Compound	Functional	Remark	Density [g/cm³]
amorphous Ti51Y49 oxide	ML-r2SCAN+rVV10	a learned potential made the glass	4.64
amorphous Y0.63Mg0.37Ox	ML-r2SCAN+rVV10	a learned potential made the glass	4.52
amorphous Mg64Ga36 oxynitride with 50% N	ML-r2SCAN+rVV10	a learned potential made the glass	3.80
amorphous Hf0.4Ge0.26Lu0.25Sc0.09Ox	ML-r2SCAN+rVV10	a learned potential made the glass	7.66
amorphous W0.83Mo0.17	ML-r²SCAN	a learned potential made the glass	16.50
amorphous Co0.49Ta0.32Y0.19	ML-r²SCAN	a learned potential made the glass	10.38
amorphous Hf77La15Al8 oxide	ML-r2SCAN+rVV10	a learned potential made the glass	8.56
amorphous Li0.31Si0.3Te0.26S0.13	ML-r2SCAN+rVV10	a learned potential made the glass	3.60
amorphous Nb0.42Y0.24La0.23Al0.11Ox	ML-r2SCAN+rVV10	a learned potential made the glass	5.19
amorphous TeSiOx (Te:Si = 82:18)	ML-r2SCAN+rVV10	a learned potential made the glass	5.12
amorphous Ge13Se68Te19	ML-r2SCAN+rVV10	a learned potential made the glass	4.56
amorphous B51Si49	ML-r²SCAN	a learned potential made the glass	4.28
amorphous Ge96Hf4 oxide	ML-r2SCAN+rVV10	a learned potential made the glass	3.79
amorphous Si0.39Ta0.35Al0.26Ox	ML-r2SCAN+rVV10	a learned potential made the glass	4.43
amorphous Nb61Al31W8	ML-r²SCAN	a learned potential made the glass	7.56
amorphous Fe0.63Y0.31Ta0.06	ML-r²SCAN	a learned potential made the glass	6.63
amorphous Fe0.76Co0.18Zr0.06	ML-r²SCAN	a learned potential made the glass	7.78
amorphous Ba75Si19Te6 oxide	ML-r2SCAN+rVV10	a learned potential made the glass	5.25
amorphous Co0.89B0.06Fe0.05	ML-r²SCAN	a learned potential made the glass	8.68
amorphous HfLaON (23.8 at.% Hf, 14 at.% La, 49.8 at.% O and 12.5 at.% N)	ML-r2SCAN+rVV10	a learned potential made the glass	8.24
amorphous Ge81Ni19 oxynitride with 54% N	ML-r2SCAN+rVV10	a learned potential made the glass	4.67
amorphous Si65Fe13Al12Y10 oxide	ML-r2SCAN+rVV10	a learned potential made the glass	2.88
amorphous silicon magnesium oxynitride (Si0.73Mg0.27O1.237N0.329)	ML-r2SCAN+rVV10	a learned potential made the glass	2.67
amorphous Fe68B14C8Ta10	ML-r²SCAN	a learned potential made the glass	8.81
amorphous La67Zr29Se4 oxide	ML-r2SCAN+rVV10	a learned potential made the glass	5.99
amorphous S0.55Si0.23Se0.12Te0.1	ML-r2SCAN+rVV10	a learned potential made the glass	2.63
amorphous Te0.56Nb0.37Ga0.07Ox	ML-r2SCAN+rVV10	a learned potential made the glass	5.06
amorphous Ta0.5Pb0.5Ox	ML-r2SCAN+rVV10	a learned potential made the glass	8.13
amorphous Hf0.33Y0.27Al0.23Nb0.17Ox	ML-r2SCAN+rVV10	a learned potential made the glass	6.29
amorphous As21La24S55	ML-r2SCAN+rVV10	a learned potential made the glass	4.61
amorphous Si0.54Ca0.38Zr0.08Ox	ML-r2SCAN+rVV10	a learned potential made the glass	2.93
amorphous Ti60Al28Fe12 oxide	ML-r2SCAN+rVV10	a learned potential made the glass	3.88